V2Rh5Ir [Amm2, #38] / ML-r2SCAN / ν 0.278
TlNaSO4 [P63, #173] / ML-r2SCAN / energy of the next conduction band above the lowest one 0.27 eV
CaYInS4 [P2/m, #10] / ML-r2SCAN and r2SCAN+rVV10 / largest ω_LO among the polar modes 368 1/cm
Y2ZnS4 [Pnma, #62], N substitutional on S (NS), in the growth that favours it most / ML-r2SCAN with HSE06 band edges (remark: further charges may be stable) / formation energy (charge +2, Fermi level at VBM) 1.92 eV